Surrogate-model predictions (not calculations)

With ML-r²SCAN, we obtain for rhombohedral K2Sb5AsO15 (space group R3m) a high-frequency dielectric constant ε∞ of 3.49.
Calculations on orthorhombic AlZn4Cd2AgTeSe7 (space group Fmm2) with ML-r²SCAN yield a r2SCAN electronic dielectric constant of 6.67.
Calculations on tetragonal K2CuCoF6 (space group P4/mmm) with ML-HSE06 yield a high-frequency dielectric constant ε∞ of 2.56.
With ML-HSE06, we obtain for triclinic BaSrSi4O4N4 (space group P1) a high-frequency dielectric constant ε∞ of 3.29.
Calculations on rhombohedral Sr3Hf4Ti2O15 (space group R-3m) with ML-HSE06 yield a high-frequency dielectric constant ε∞ of 4.26.
Calculations on LaPO3 (space group R-3) with ML-PBE0 yield a high-frequency dielectric constant ε∞ of 3.44.
With ML-r²SCAN, we obtain for tetragonal Al2SiTe (space group P-4m2) a r2SCAN electronic dielectric constant of 9.9.
With ML-r2SCAN and r2SCAN+rVV10, we obtain for rhombohedral Rb3Au3P2 (space group R-3m) a high-frequency dielectric constant ε∞ of 6.94.